# Surrogate-model predictions for known or invented materials (not calculations)

the (210) LiVOsGe surface (F-43m) (from the bulk band edges) was studied in ML-HSE06 hybrid DFT, where its E_vac − E_VBM equals 3.9 eV. Within ML-r2SCAN meta-GGA, Ba₈GeN₂ (P2₁2₁2) is found to have a Drude plasma frequency calculated with r2SCAN of 0.8 eV. Within ML-HSE06+SOC, the InAs₁₋ₓPₓ (x = 0.8125)/In₀.₆₈₇₅Ga₀.₃₁₂₅As₀.₃₁₂₅P₀.₆₈₇₅ heterojunction (substrate: In₀.₈₁₂₅Ga₀.₁₈₇₅P(110)) (remark: this method failed a lab check) is found to have a VBO (InAs₀.₁₈₇₅P₀.₈₁₂₅ relative to In₀.₆₈₇₅Ga₀.₃₁₂₅As₀.₃₁₂₅P₀.₆₈₇₅) of 0.0 eV. Within ML-r2SCAN meta-GGA, ReTe₉Mo₃As₂ (C2/c) (remark: without LO-TO splitting) is found to have a highest optical phonon frequency at Γ of 275 cm⁻¹. Within ML-HSE06 hybrid DFT, a Pr-on-Ag substitution in cubic AgIn₅S₈ (remark: further charges may be stable; 4f levels left out) is found to have a (+/0) CTL above the VBM of 0.9 eV. amorphous Sb₀.₃₁Te₀.₁₃Se₀.₀₅S₀.₅₁ was studied in ML-r²SCAN+D3 (remark: a learned potential made the glass), where its predicted E_gap (excl. tail states) equals 1.3 eV. Within ML-r²SCAN+rVV10 with HSE06 band edges, R-3c AlF3(01-12) on I-42d MgGeAs2(100) is found to have a VBO (AlF₃ relative to MgGeAs₂) of -6.8 eV. the ZnS₁₋ₓTeₓ (x = 0.625)/ZnSe₁₋ₓTeₓ (x = 0.1875) heterojunction (substrate: Si₀.₂₅Ge₀.₇₅(001)) was studied in ML-HSE06+SOC (remark: this method failed a lab check), where its VBO (ZnS₀.₃₇₅Te₀.₆₂₅ relative to ZnSe₀.₈₁₂₅Te₀.₁₈₇₅) equals 0.4 eV.